# Surrogate-model predictions for real and hypothetical materials

At the ML-r²SCAN+rVV10 level, the (310) tetragonal FeO4Ta surface (I4_1md) (from the bulk band edges) shows an IP of 7.5 eV.
According to ML-HSE06, the (110) orthorhombic ordered Hg0.5Mg0.5Se surface (Pna2_1) (from the bulk band edges) has an IP of 6.4 eV.
At the ML-HSE06 level, the (001) tetragonal Ag2CdSnTe4 surface (I-42m) (from the bulk band edges) shows an IP of 5.1 eV.
According to ML-r²SCAN+rVV10, the (011) surface of Ca2TiS4 (Ama2) (from the bulk band edges) has an IP of 6.2 eV.
At the ML-r2SCAN level, the (10-10) hexagonal Be2Te3Zn surface (P6_3mc) (from the bulk band edges) shows an IP of 5.2 eV.
At the ML-r²SCAN+rVV10 level, the (010) orthorhombic F6Li2Pt surface (Fmm2) (from the bulk band edges) shows an IP of 8.9 eV.
At the ML-r2SCAN level, the (20-1) surface of Ac2Mo2O7 (C2/m) (from the bulk band edges) shows an IP of 4.3 eV.
At the ML-HSE06 level, the (110) surface of Mg2TeSe (Cm) (from the bulk band edges) shows an IP of 6.4 eV.